Approximate values: calculated results with some random noise added.

Method: approximate r2SCAN (VASP, relaxed); property: segregation energy from the bulk; structure: Ga for Si in plane 1 (site 2, with 2 Ti and 2 Si as neighbours) at a contact of amorphous Ti0.50Si0.50 on Si, sample 10; value: -1.0 eV.
Based on approximate HSE06, the migration barrier (in all three dimensions) for Hf hopping between interstitial positions in zinc-blende boron arsenide (F-43m, q = +2) is estimated at about 2.8 eV.
Next is the S–Si complex (S_{As}–Si_{Ga}) in cubic gallium arsenide, where approximate r²SCAN puts the transition level above valence band (+1/0) at 0.93 eV.
Evaluating the transition level above valence band (0/-1) for the Ga–vacancy complex (Ga_{In}–V_{In}) in bixbyite indium(III) oxide with approximate r²SCAN gives about 1.09 eV.
Evaluating the lowest energy found relative to the nearest pair (charge +1, 4.56 Å apart) for the Cu–Si complex (Cu_{Zn}–Si_{Zn}) in B4 zinc oxide with approximate r²SCAN gives about 0.73 eV.
Estimated lowest energy found relative to the nearest pair (charge +2, 4.81 Å apart) for the F–F complex (F_{O}–F_{O}) in monoclinic zirconium dioxide (approximate r²SCAN): -0.11 eV.
The value we adopt for the approximate HSE06 binding energy (positive if they attract) (between neutral defects) of the Hf–Zn complex (Hf_{Al}–Zn_{Al}) in alpha-aluminum oxide (R-3c) is 6.96 eV.
Q: What is the approximate HSE06 binding energy (positive if they attract) (between neutral defects) for N on O's site next to S on O's site in wurtzite ZnO (P63mc) (remark: N_O–S_O can rearrange into a lower defect)? A: about 0.6 eV.
Going by approximate HSE06, the binding energy (positive if they attract) (between neutral defects) for C on Si's site next to Sn on Ge's site in zinc-blende SiGe (F-43m, an ordered alloy) (remark: C_Si–Sn_Ge(0) can rearrange into a lower defect; C_Si(0) can rearrange into a lower defect; Sn_Ge(0) can rearrange into a lower defect) should be about 0.38 eV.
Approximate HSE06 puts the energy relative to the main interface site (in place of Ge, in the second atomic layer of Ge) for Zn replacing Ge or Si at the interface between Ge and the Si(001) substrate (1.69·10¹⁴ at./cm²) at about 0.0 eV.
Question: For a PtSeTe/HfSSe van der Waals heterostructure (remark: unreliable, as it has next to no gap; this method failed a lab check: barrier for holes), what is the hole barrier from the lower sheet into the upper in approximate r2SCAN+rVV10 with HSE06 band edges? Answer: about -0.92 eV.
What does approximate r2SCAN+rVV10 with HSE06 band edges give for the conduction offset (film less substrate) of GeTe (100) (Fm-3m)/Si3N4 (10-10) (P63/m)? -4.12 eV.
We report the approximate r²SCAN binding energy (positive if they attract) (S_O(0) + S_O(0) → S_O–S_O(0)) for the S–S complex (S_{O}–S_{O}) in alpha-quartz silica as about 0.37 eV.
We consider silicon contacted by amorphous Ni0.50Si0.50 (sample 4) with Al in place of Si at site 3 of plane 3 (4 neighboring Si atoms), for which the approximate r2SCAN (VASP, unrelaxed, k points: 4) segregation energy from the bulk is about -0.14 eV.
The value we adopt for the approximate HSE06 migration barrier (in all three dimensions) of In migration by the vacancy mechanism in Ge (Fd-3m, diamond-cubic, on Ge's site, paired with a vacancy of Ge, charge -1) (remark: At the lowest form or the saddle a carrier is only weakly bound, and spreads over much of the supercell) is 1.59 eV.
The valence offset (film less substrate) that approximate r2SCAN+rVV10 with HSE06 band edges assigns to Zn2V2O7 (021) (C2/m)/CuCl (110) (F-43m) is -1.6 eV.
